Surrogate-model predictions

Crystal; Symmetry; System; Functional; Result
MgO; Fm-3m; Ba on Mg's site next to S on O's site; ML-HSE06; binding energy of the complex (Fermi energy at the valence band edge, > 0 is attractive) 0.92 eV
AlN; -; complex formed by Zn at the Al position and Sr at the Al position; ML-estimated HSE06; binding energy of the complex (Fermi energy at the conduction band edge, > 0 is attractive) -0.46 eV